Source of all values: a machine-learned model estimating the named method's output, not calculations or measurements. Some random noise has been added.

Checked the ML-predicted HSE06 defect-defect binding energy for interstitial N adjacent to interstitial Sc in silicon (remark: all defects neutral) and got 2.28 eV.
Estimated vacancy-dopant cluster binding energy (amount by which the neutral cluster lies below all its isolated neutral parts) for a vacancy decorated with one Si and two Be on adjacent substitutional sites in Ge (Fd-3m) (ML-predicted HSE06): 1.11 eV.
When the nearest-neighbour pair of one Hf atom in place of a host Ge atom and Zn substituting for Si in SiGe, ordered as zinc blende (the real alloy is random) is treated with ML-predicted HSE06, the neutral-pair binding energy is about 0.7 eV.
ML-predicted HSE06 association energy (energy released on pairing, with all species neutral) for a defect pair in germanium with interstitial Mo next to one F atom in place of a host Ge atom: about 2.6 eV.
The predicted defect binding energy (pair and separate parts all uncharged, positive means bound) for substitutional Mo immediately neighbouring Fe at an interstitial site in Ge (Fd-3m), using ML-predicted HSE06, is 2.1 eV.
For substitutional C on the Si site and Sc substituting for Si side by side in SiGe (F-43m), the pair binding strength (energy by which the neutral pair lies below its separate neutral constituents) expected from ML-predicted HSE06 is 0.1 eV.
For Mo at an interstitial site added to a cluster of three Ge substituted next to a vacancy in Si (Fd-3m), the ML-predicted HSE06 trapping energy (energy released when the neutral cluster binds one more neutral interstitial) is about 2.9 eV.
Q: What is the ML-predicted HSE06 sequential binding energy (energy with which the preformed neutral cluster holds one further neutral interstitial) for a vacant site bordered by three Mg in substitutional positions in Ge (Fd-3m) after capturing one C atom in an interstitial position? A: 3.2 eV.
The neutral-pair binding energy for the Au_Ge substitutional defect and Nb at an interstitial site side by side in SiGe (F-43m), according to ML-predicted HSE06, is about 1.80 eV.
The ML-predicted HSE06 number for the binding energy of SiGe with Nb occupying one Ge site sitting right next to the P-on-Ge substitution (remark: all defects neutral) is 0.6 eV.
Note that the ML-predicted HSE06 interstitial trapping energy for the defect in Si (Fd-3m) made by adding Li at an interstitial site to the vacancy-centred N3V cluster (remark: all defects neutral) is about 2.5 eV.
With the ML-predicted HSE06 functional, the stepwise interstitial binding energy for Ge (Fd-3m) containing an extra Ni atom between lattice sites attached to a vacant site bordered by three B in substitutional positions (remark: all defects neutral) works out to 2.4 eV.
In ML-predicted HSE06, the pairing energy (isolated neutral defects minus neutral pair, positive if bound) associated with a substitutional H atom in the first coordination shell of Ca on the Si sublattice in Si is 3.3 eV.
When a vacancy whose nearest neighbours include one S and two Al in Si (Fd-3m) is treated with ML-predicted HSE06, the overall cluster binding energy (all species neutral, positive when more stable than the fully separated parts) is 4.7 eV.
ML-predicted HSE06 puts the total binding energy for a dopant-vacancy complex of composition P2Se2V in germanium (remark: all defects neutral) at 7.38 eV.
